Estimates for ideal, clean interfaces

Pb2O3(100) (P21/c) covered by ScRh3(110) (Pm-3m) / estimated r2SCAN+rVV10 (remark: this method failed a lab check: work of separation) / work of separation 2.49 J m-2
Amm2 BaTiO3(010) on R-3m CsICl2(01-12) / estimated r2SCAN+rVV10 / work of separation 0.47 J m-2